# Output of a DFT surrogate (not calculations)

With ML-r2SCAN+rVV10, we obtain for MgGaAlSe4 (I-4) (at 300 K) a wavenumber below which vibrational modes carry 50% of the heat current of 40.7 cm-1.

With ML-r2SCAN shifted to the HSE06 gap, we obtain for titanium magnesium indium oxide (Ti2MgInO6) (R3) an index of refraction along c at a wavelength of 589 nm of 2.08.

With ML-r2SCAN+U, we obtain for cerium zirconium sulfide (Ce2Zr2S7) (Fd-3m) a separation of the two highest valence bands in the VBM spin channel of 0.000 eV.

With ML-r2SCAN meta-GGA, we obtain for erbium niobium oxide (ErNbO4) (P2/c) a high-frequency edge of the phonon DOS of 847 cm-1.